P12H19BO4 (space group P-1, No. 2) by ML-r²SCAN + spin-orbit coupling -> r²SCAN energy gap with spin-orbit interaction 3.6 eV
Mo3O2S4 (space group P3m1, No. 156) by ML-r²SCAN + spin-orbit coupling -> r²SCAN energy gap with spin-orbit interaction 0.8 eV
Na2TlInF6 (space group Fm-3m, No. 225) by ML-r²SCAN + spin-orbit coupling -> r²SCAN energy gap with spin-orbit interaction 4.6 eV
CrTiP2O10 (space group P2_1/c, No. 14) by ML-r²SCAN + spin-orbit coupling -> r²SCAN energy gap with spin-orbit interaction 1.3 eV